# Surrogate-model predictions

When I14H8ClCuN4 [P2/c] is calculated with ML-r2SCAN+rVV10, the average electron effective mass is 1.32 m0.
When Cs2AlOHF5 [P2] is calculated with ML-r2SCAN+rVV10, the average electron effective mass is 3.0 m0.
We ran ML-r²SCAN on CsTl2F3 [Pmc21] and found that its average electron effective mass is 0.63 m0.
We ran ML-r2SCAN+U+rVV10 on BiCo2GaO5 [P1] and found that its average electron effective mass is 0.58 m0.
We ran ML-r2SCAN+rVV10 on C19H15BiO4S [P-1] and found that its average electron effective mass is 5.4 m0.
We ran ML-r²SCAN on RbIn3P6O20 [C2221] and found that its average electron effective mass is 0.53 m0.
We ran ML-r2SCAN+U on CrMoSiO6 [P42nm] and found that its average electron effective mass is 3.4 m0.
We ran ML-r2SCAN+rVV10 on MnInAlSe4 [I-4] and found that its average electron effective mass is 0.35 m0.
When C18H15BrNO3P [P-1] is calculated with ML-r²SCAN, the average electron effective mass is 8.9 m0.
We ran ML-r2SCAN+rVV10 on C10H18O7 [P21] and found that its average electron effective mass is 7.8 m0.
We ran ML-r²SCAN on Na6ZnF8 [Fm-3m] and found that its average electron effective mass is 0.60 m0.
We ran ML-r2SCAN+rVV10 on Tl2TiSb2Se6 [C2/m] and found that its average electron effective mass is 2.38 m0.